Machine-learning estimates, not calculations

Task: estimate the ML-predicted r2SCAN+rVV10 result for the Pt (111)/Na₃As (0001) interface (remark: this method failed a lab check: work of separation).
Answer: work of separation 1.4 J/m²

Task: estimate the ML-predicted r2SCAN+rVV10 result for F-43m GaN(110) on F-43m CdSe(110).
Answer: work of separation 1.1 J/m²

Q: What does ML-predicted r2SCAN+rVV10 give for Fm-3m Co(111) on P42/mnm MoO2(001)?
A: The work of separation is 2.2 J/m².

Task: estimate the ML-predicted r2SCAN+rVV10 result for the Al (110)/Mo₃Ge (100) interface.
Answer: work of separation 3.9 J/m²

Task: estimate the ML-predicted r2SCAN+rVV10 result for the Cr₅B₃ (101)/BaMoO₃ (110) interface.
Answer: work of separation 3 J/m²

Task: estimate the ML-predicted r2SCAN+rVV10 result for the Ca (100)/Ir (110) interface.
Answer: work of separation 3.6 J/m²

Task: estimate the ML-predicted r2SCAN+rVV10 result for P63/mmc AuSn(10-11) on P63/mmc Sr(10-10).
Answer: work of separation 2.1 J/m²

Q: What does ML-predicted r2SCAN+rVV10 give for the YPt₃ (110)/hexagonal NbN (10-10) interface?
A: The work of separation is 2.8 J/m².

Task: estimate the ML-predicted r2SCAN+rVV10 result for the AuZn (110)/LaSb (100) interface.
Answer: work of separation 1.4 J/m²

Task: estimate the ML-predicted r2SCAN+rVV10 result for the Nb₃Sn (100)/Nb (110) interface.
Answer: work of separation 4 J/m²

Q: What does ML-predicted r2SCAN+rVV10 give for the hexagonal NbN (10-10)/NiTe₂ (0001) interface?
A: The work of separation is 0.5 J/m².

Q: What does ML-predicted r2SCAN+rVV10 give for the MoC (10-10)/W₂C (101) interface?
A: The work of separation is 5.3 J/m².

Task: estimate the ML-predicted r2SCAN+rVV10 result for Pnma HfSi(210) on Pnma BeAl2O4(101) (remark: this method failed a lab check: work of separation).
Answer: work of separation 1.5 J/m²

Task: estimate the ML-predicted r2SCAN+rVV10 result for the Ni₃C (01-12)/ScGe (001) interface.
Answer: work of separation 3.3 J/m²

Q: What does ML-predicted r2SCAN+rVV10 give for the Ni₃P (100)/SrAgP (10-14) interface (remark: this method failed a lab check: work of separation)?
A: The work of separation is 2 J/m².

Q: What does ML-predicted r2SCAN+rVV10 give for the PdHg (111)/SrTe (100) interface (remark: this method failed a lab check: work of separation)?
A: The work of separation is 1.1 J/m².

Q: What does ML-predicted r2SCAN+rVV10 give for the PtSi (011)/RbSmS₂ (11-20) interface (remark: this method failed a lab check: work of separation)?
A: The work of separation is 1.1 J/m².

Task: estimate the ML-predicted r2SCAN+rVV10 result for the Zr (0001)/ZrPtGe (100) interface.
Answer: work of separation 3.9 J/m²

Task: estimate the ML-predicted r2SCAN+rVV10 result for the TbZn (100)/LaRu₂ (100) interface.
Answer: work of separation 3.5 J/m²

Task: estimate the ML-predicted r2SCAN+rVV10 result for the Nb₃Se₄ (10-10)/Mo₃Te₄ (01-12) interface.
Answer: work of separation 1.1 J/m²

Q: What does ML-predicted r2SCAN+rVV10 give for Fd-3m Si(111) on C2/m Ga2O3(100)?
A: The work of separation is 1.1 J/m².

Q: What does ML-predicted r2SCAN+rVV10 give for the β-Co (110)/RbCaF₃ (100) interface (remark: this method failed a lab check: work of separation)?
A: The work of separation is 0.6 J/m².

Q: What does ML-predicted r2SCAN+rVV10 give for the TaSi₂ (10-10)/CuGaS₂ (101) interface (remark: this method failed a lab check: work of separation)?
A: The work of separation is 1.7 J/m².

Task: estimate the ML-predicted r2SCAN+rVV10 result for the Ti₃B₄ (001)/ZrSi₂ (001) interface.
Answer: work of separation 3.2 J/m²